Compound  Space group  Case  Functional  Remark  Result
a-Ti40N18H42 (at.%, ρ = 2.247 g/cm³)  -  -  ML-r²SCAN  a learned potential made the glass  static dielectric constant 16.7
Sn4As3  P-1  -  ML-r2SCAN+rVV10  -  predicted band gap 0.00 eV
Pu4Pd3Ga  No. 25  -  ML-r²SCAN  -  shear modulus 21.9 GPa
BiAl3Te3  Cmc21  -  ML-r2SCAN+rVV10  -  mean electron mass 0.37 electron masses
Ba2LaBiO6  No. 12  Zr dopant on a La site (Zr_{La}), growth conditions most conducive to defect formation  ML-r2SCAN with HSE06 band edges  further charges may be stable  formation energy with Fermi level in mid gap 0.13 eV
Nb3Br6F  No. 64  -  ML-r2SCAN+rVV10  -  shear modulus 12.6 GPa
crystalline Nb3Ta on amorphous Al2O3 with 7 O/nm² between them  -  -  ML-r²SCAN  a learned potential made the glass  unrelaxed work of separation 1.75 J/m²
4H-SiC channel with an a-P0.6La0.4O2.1 dielectric  -  -  ML-r2SCAN with hybrid band edges  a learned potential made the glass; this method failed a lab check  electron barrier 3.23 eV